Surrogate-model predictions

| crystal | case | method | remark | charge transition level (0/-1) below the conduction band minimum [eV] |
|---|---|---|---|---|
| silicon | Ba_Si-Cr_i complex | estimated HSE06 | shallow levels aren't counted | 0.14 |